Machine-learning estimates for possibly hypothetical materials (not simulated directly)

At the ML-HSE06 level, Mg12Zr2Sc4N2O [P-3m1] shows an estimated band gap of 0.00 eV.
At the ML-HSE06 level, Cs5NiSbH8 [Fm-3m] shows an estimated band gap of 2.15 eV.
At the ML-DD-r²SCANH level, Ga4SiC4 [P63mc] shows an estimated band gap of 1.83 eV.
At the ML-HSE06 level, ordered BaTe0.25S0.75 [Pmn21] shows an estimated band gap of 2.82 eV.
At the ML-evGW0 level, Ce2N2S [P-3m1] shows an estimated band gap of 1.89 eV.
According to ML-G0W0 with spin-orbit coupling, La8PdTa6WO32 [P1] has an estimated band gap of 2.69 eV.
According to ML-HSE06, LiBaHgAlTe4 [I-4] has an estimated band gap of 1.67 eV.
At the ML-HSE06 level, Cs2PtTe2 [Cmmm] shows an estimated band gap of 1.57 eV.
At the ML-HSE06 level, NaTlSr2Br6 [R3] shows an estimated band gap of 4.94 eV.
According to ML-G0W0 with spin-orbit coupling, Ca2Tb3Al2P3S8 [P-1] (remark: 4f levels left out) has an estimated band gap of 2.22 eV.
According to ML-HSE06, Sc2AgRu3As4 [P-4m2] has an estimated band gap of 0.00 eV.
At the ML-HSE06 level, Rb3Sb2Br9 [P-3c1] shows an estimated band gap of 2.42 eV.